Estimates, from a fitted model

# ML-estimated conductivity effective mass of electrons [m0]; ML-estimated fundamental gap [eV]; ML-estimated formation enthalpy [eV per atom]; ML-estimated Debye temperature [K]; ML-estimated Young's modulus [GPa]
HfBr4 is 2.1, 4.01, -1.58, 118, 17.1
Sr0.92La0.08SnO3 is 0.37, 4.48, -2.64, 503, 209
HfO$_8$Si$_2$Ti [I-4m2] is 4.9, 4.58, -3.35, 660, 281
AlCu$_2$GaO$_5$ [P6$_3$/mmc] is 2.6, 2.71, -1.96, 517, 185
CCl$_{13}$In$_3$ is 0.68, 4.61, -1.06, 151, 14.7
CeCr$_{0.98}$Lu$_{0.02}$S$_3$ is 1.6, 0.70, -1.67, 350, 111
CdKSb is 0.09, 0.33, -0.46, 180, 34.7
Ge$_{0.21}$Sn$_{0.79}$S is 0.32, 1.27, -0.49, 224, 46.4
Sb$_{1.98}$Ni$_{0.02}$S$_3$ is 0.49, 1.67, -0.28, 215, 38.3
Er2Mo6C3Cl30 is 11, 2.10, -1.19, 177, 21.0
Cu$_{0.53}$Ag$_{0.47}$Cl is 0.43, 3.12, -0.68, 150, 21.4
Si$_{0.96}$Ge$_{0.04}$Te$_2$ is 0.56, 1.39, -0.16, 156, 27.0
Cl$_{18}$Co$_3$Cs$_9$Tm is 29, 3.52, -2.01, 158, 20.2
SbI (antimony monoiodide) [C2/m] is 0.22, 0.91, -0.21, 124, 21.2
AsCdLi is 0.061, 0.60, -0.55, 299, 81
RuO0.1176S1.8424 is 0.43, 1.36, -0.71, 529, 304
BaSb is 0.40, 0.49, -1.13, 177, 42.9
Sn$_{0.36}$Pb$_{0.64}$Se is 0.052, 0.08, -0.47, 181, 68
O$_{12}$SeSr$_4$Ti$_3$ is 1.2, 3.19, -3.09, 475, 194
Si$_{0.95}$Ge$_{0.05}$As is 0.44, 1.45, -0.18, 285, 59
BaGe2Sb2 is 0.22, 0.47, -0.48, 228, 60
NaDyTe2 is 0.46, 2.12, -1.49, 191, 47.5
Be3As1.7P0.3 is 0.40, 1.35, -0.32, 521, 142
BiLa$_3$O$_3$Se$_3$ is 0.33, 1.11, -2.56, 241, 81
HgNaO is 0.51, 1.73, -0.99, 191, 41.6
Bi$_2$Se$_{1.98}$S$_{1.02}$ is 0.12, 0.40, -0.32, 188, 53
Cd$_2$Si is 0.15, 0.51, 0.02, 273, 83
Cd1.45In1.1Sn0.18Pt0.27O4 is 0.23, 2.64, -1.56, 354, 136
As2CdS4 is 0.68, 2.15, -0.32, 203, 34.4